Estimates, from a fitted model

# ML-estimated enthalpy of formation from the elements [eV/atom]; ML-estimated melting point [kelvins]; ML-estimated bulk modulus K [gigapascals]
SmHoSiSnO7 | -3.21 2051 150
Hf5Sn4 | -0.54 2063 120
GdIr3 | -0.56 2181 200
K2AgLuCl6 (Fm-3m) | -2.10 877 25
ZnCd3Pt | -0.28 951 80
Ba3ZnGeSbN3 | -0.73 1436 56
HfTc2IrO11 | -1.76 1252 55
NiH6CrS7 | -0.37 668 22
Nb2O8Sr3 (R-3m) | -3.18 2000 80
TeS2 | 0.00 567 16
K5S3 | -1.25 1112 24
La3ScS6 | -2.41 1886 75
Cs2GeBr6 | -1.38 761 12
NaAg2ClO | -0.94 891 47
HgNd2Se4 | -1.59 1554 60
CeMn2 | -0.13 1245 68